Surrogate-model predictions

beta-Ga2O3, (Ca_Ga–Mn_i) defect complex
functional: ML-HSE
complex binding energy for Ca_Ga′ + Mn_i^{•} -> (Ca_Ga–Mn_i)^{×} (positive = bound): 0.64 eV

wurtzite GaN [P63mc], Hf on Ga's site next to Se on N's site
functional: estimated HSE
complex binding energy for Hf_Ga^{•} + Se_N^{•} -> (Hf_Ga–Se_N)^{••} (positive = bound): -0.72 eV

α-quartz SiO2, (C_i–Li_i) defect complex
functional: surrogate HSE
remark: shallow levels aren't counted
(3+/2+) charge transition level above the VBM: 1.07 eV

diamond cubic Si [Fd-3m], interstitial Na next to interstitial Si
functional: ML-predicted HSE
remark: shallow levels aren't counted
(0/-) charge transition level above the VBM: 0.93 eV

zircon-type ZrSiO4, As_i migration, +1 charge state
functional: ML-estimated r²SCAN
migration barrier: 0.48 eV

rutile GeO2, Mo_i migration, +2 charge state
functional: ML-predicted HSE
migration barrier: 1.49 eV

garnet Al5Y3O12, Cr_i migration, +2 charge state
functional: surrogate r²SCAN
migration barrier: 0.97 eV

Si2N2O [Cmc21], Zr on Si's site next to interstitial Ni
functional: ML-HSE
remark: shallow levels aren't counted
(0/-) charge transition level below the CBM: 1.19 eV

monoclinic HfO2 [P21/c, No. 14], (S_O–Cr_i) defect complex
functional: ML-HSE
remark: shallow levels aren't counted
(+/0) charge transition level above the VBM: 3.65 eV

Mo [Im-3m], Zn migration by the vacancy mechanism, bcc, on Mo's site, paired with a vacancy of Mo
functional: estimated r²SCAN
migration barrier: 1.51 eV

4H-SiC, (Va_C–Cu_i) defect complex
functional: surrogate HSE
remark: shallow levels aren't counted
(3+/2+) charge transition level above the VBM: 0.69 eV

alpha-Ge, (C_i–Ge_i) defect complex
functional: estimated HSE
remark: shallow levels aren't counted
(2+/+) charge transition level above the VBM: 0.04 eV

HfZrO4 [Pc], F on O's site next to In on Hf's site, an ordered alloy
functional: estimated HSE
complex binding energy for Fermi level in the middle of the gap (positive = bound): 0.44 eV

2H-WSe2 [P63/mmc, No. 194], (In_W–O_Se) defect complex
functional: ML-predicted HSE
remark: shallow levels aren't counted
(-/2-) charge transition level below the CBM: 0.84 eV

cubic diamond (C), (S_C–Ni_i) defect complex
functional: ML-predicted HSE
remark: shallow levels aren't counted
(+/0) charge transition level above the VBM: 2.85 eV

theta-Al2O3, (Hf_Al–Ta_Al) defect complex
functional: ML-estimated HSE
complex binding energy for Hf_Al^{•} + Ta_Al^{×} -> (Hf_Al–Ta_Al)^{•} (positive = bound): 0.66 eV

wurtzite AlN, (Ca_Al–In_Al) defect complex
functional: ML-estimated HSE
complex binding energy for Ca_Al^{•} + In_Al^{×} -> (Ca_Al–In_Al)^{•} (positive = bound): -0.02 eV

monoclinic ZrO2 [P21/c], Ge on Zr's site next to interstitial Be
functional: surrogate HSE
complex binding energy for neutral defects (positive = bound): 2.97 eV

YF3 [Pnma], Cu migration by the interstitial mechanism, orthorhombic, charge +2
functional: ML-estimated r²SCAN
migration barrier: 1.59 eV

cubic Sc2O3, (Al_Sc–Va_Sc) defect complex
functional: ML-HSE
complex binding energy for Fermi level at the conduction band minimum (positive = bound): 0.26 eV

zinc blende InP, diffusion of P-site Cl via P vacancies, +3 charge state
functional: ML-r²SCAN
migration barrier: 2.16 eV

TiC [Fm-3m], Nb migration by the vacancy mechanism, rock-salt, on Ti's site, paired with a vacancy of Ti
functional: estimated r²SCAN
migration barrier: 5.5 eV

zinc blende Si0.5Ge0.5 [F-43m, No. 216], (C_Si–N_i) defect complex, chemically ordered alloy
functional: ML-estimated HSE
remark: shallow levels aren't counted
(+/0) charge transition level below the CBM: 0.91 eV

ZnSe [F-43m], Ru migration by the interstitial mechanism, zinc-blende, charge +2
functional: estimated HSE
migration barrier: 1.07 eV